Estimates, from a fitted model

# ML-estimated Debye temperature Θ_D [K]; ML-estimated volume per atom [Å³]; ML-estimated formation enthalpy [eV/atom]; ML-estimated volume modulus [GPa]
Cu4LuPt (F-43m) | 271, 14.25, -0.39, 150
CsNi<sub>2</sub>P<sub>2</sub> | 246, 21.2, -0.61, 45
Ta3Hg | 199, 18.33, 0.03, 180
O<sub>7</sub>S<sub>9</sub>BrN | 210, 19.43, -0.51, 15
Bi<sub>2</sub>CuTe<sub>4</sub> | 148, 30.7, -0.20, 34
GdNiSi<sub>3</sub> (Cmmm) | 420, 16.48, -0.67, 110
Pr2Mn3Au9As7 | 177, 19.28, -0.43, 90
Eu0.58Sr0.42Pd3P | 216, 17.40, -0.88, 110